Estimated by a model fitted to DFT

When P-3m1 PdTe2(0001) on Fm-3m Ag(110) is calculated with estimated r2SCAN+rVV10, the work of separation is 1.36 J/m².

When an orthorhombic ZrSi2 (001)/cubic C (110) stack is calculated with estimated r2SCAN+rVV10 (remark: this method failed a lab check: work of separation), the work of separation is 4.18 J/m².

We ran estimated r2SCAN+rVV10 on Cmmm Ta5B6(010) on P63mc AlN(10-10) (remark: this method failed a lab check: work of separation) and found that its work of separation is 2.76 J/m².

We ran estimated r2SCAN+rVV10 on an orthorhombic Ni3B (010)/tetragonal MgGeP2 (101) stack (remark: this method failed a lab check: work of separation) and found that its work of separation is 3.62 J/m².

We ran estimated r2SCAN+rVV10 on a cubic HfN (100)/trigonal MgI2 (01-11) stack (remark: this method failed a lab check: work of separation) and found that its work of separation is 0.56 J/m².

When Cu (001) on Sn-ended SrSnO3 (010) is calculated with estimated r2SCAN+rVV10 (remark: this method failed a lab check: a work of adhesion's change between two substrates), the work of separation is 1.7 J/m².

When a tetragonal Ta4N5 (100)/cubic Cr3Si (100) stack is calculated with estimated r2SCAN+rVV10, the work of separation is 3.35 J/m².

We ran estimated r2SCAN+rVV10 on P63/mmc Ti(10-10) on Pm-3m TiRe(110) and found that its work of separation is 4.96 J/m².

When a rhombohedral CuGaO2 (01-12)/tetragonal Ca4Bi2O (001) stack is calculated with estimated r2SCAN+rVV10, the work of separation is 0.77 J/m².

When Fm-3m DyH2(110) on Fm-3m Au(111) is calculated with estimated r2SCAN+rVV10, the work of separation is 2.18 J/m².

We ran estimated r2SCAN+rVV10 on a hexagonal Hf (10-11)/cubic ZrRu (100) stack and found that its work of separation is 5.61 J/m².

When Pt3Sn (111) on Si2N2O (110) is calculated with estimated r2SCAN+rVV10 (remark: this method failed its lab check), the work of separation is 1.92 J/m².